compound  method  remark  electron injection barrier [eV]
Co₂Si(001) [Pnma]/Sr₂NBr(0001) [R3̄m] stack, lattice match 3  ML-r2SCAN+rVV10 with HSE06 band edges  this method failed a lab check  1.50
Co₂Si(001) [Pnma]/AgInTe₂(001) [I4̄2d] stack  ML-r2SCAN+rVV10 with HSE06 band edges  this method failed a lab check  0.42
I41md NbP(103) on P42/mnm ZnF2(110)  ML-r2SCAN+rVV10 with HSE06 band edges  this method failed a lab check  1.50
LuMg(100) [Pm3̄m]/Si₂CN₄(100) [Aea2] stack  ML-r2SCAN+rVV10 with HSE06 band edges  this method failed a lab check  2.24
Ni₃B(011) [Pnma]/Li₂PdO₂(001) [Immm] stack  ML-r2SCAN+rVV10 with HSE06 band edges  this method failed a lab check  1.24
Mo(110) [Im3̄m]/GaSb(110) [F4̄3m] stack  ML-r2SCAN+rVV10 with HSE06 band edges  this method failed a lab check  0.28
NiS(112̄0) [R3m]/ZnS(100) [F4̄3m] stack  ML-r2SCAN+rVV10 with HSE06 band edges  this method failed a lab check  2.26
YH₂(111) [Fm3̄m]/Ba₄As₂O(001) [I4/mmm] stack  ML-r2SCAN+rVV10 with HSE06 band edges  this method failed a lab check  -0.14
Nb(110) [Im3̄m]/MgF₂(101) [P4₂/mnm] stack, lattice match 2  ML-r2SCAN+rVV10 with HSE06 band edges  this method failed a lab check  2.82
I41md NbP(001) on Fm-3m GeTe(110)  ML-r2SCAN+rVV10 with HSE06 band edges  this method failed a lab check  0.40
LaBi(100) [Fm3̄m]/TiO₂(101) [I4₁/amd] stack  ML-r2SCAN+rVV10 with HSE06 band edges  this method failed a lab check  0.12
Sc₃InN(110) [Pm3̄m]/Ba₂ZrO₄(001) [I4/mmm] stack  ML-r2SCAN+rVV10 with HSE06 band edges  this method failed a lab check  0.21
ThTe(110) [Pm3̄m]/YAlO₃(100) [Pnma] stack  ML-r2SCAN+rVV10 with HSE06 band edges  this method failed a lab check  2.12
Ag(111) [Fm3̄m]/CuAlS₂(101) [I4̄2d] stack  ML-r2SCAN+rVV10 with HSE06 band edges  this method failed a lab check  1.75
VN(100) [Fm3̄m]/GeO₂(100) [P4₂/mnm] stack  ML-r2SCAN+rVV10 with HSE06 band edges  this method failed a lab check  -0.06
Zr(0001) [P6₃/mmc]/BaTiO₃(112̄0) [R3m] stack  ML-r2SCAN+rVV10 with HSE06 band edges  this method failed a lab check  0.20
Mo₂GaC(0001) [P6₃/mmc]/InGa₃N₄(010) [Cm] [wurtzite (11-20)] stack  ML-r2SCAN+rVV10 with HSE06 band edges  this method failed a lab check  0.17
Ti₂GaN(0001) [P6₃/mmc]/MgTe(101̄0) [P6₃mc] stack  ML-r2SCAN+rVV10 with HSE06 band edges  this method failed a lab check  1.06
ZrTe(112̄0) [P6̄m2]/CaMg₂Bi₂(101̄1) [P3̄m1] stack  ML-r2SCAN+rVV10 with HSE06 band edges  this method failed a lab check  0.59
LaZn(110) [Pm3̄m]/PdSe(110) [P4₂/mbc] stack  ML-r2SCAN+rVV10 with HSE06 band edges  this method failed a lab check  -0.01
Fm-3m Pt(111) on F-43m InP(110)  ML-r2SCAN+rVV10 with HSE06 band edges  this method failed a lab check  0.26
TiGe₂(111) [Fddd]/KZnF₃(100) [Pm3̄m] stack  ML-r2SCAN+rVV10 with HSE06 band edges  this method failed a lab check  3.00
TiRe(110) [Pm3̄m]/RbTbSe₂(0001) [R3̄m] stack  ML-r2SCAN+rVV10 with HSE06 band edges  this method failed a lab check; 4f levels left out  2.51
TaC(100) [Fm3̄m]/CdSnP₂(100) [I4̄2d] stack  ML-r2SCAN+rVV10 with HSE06 band edges  this method failed a lab check  0.48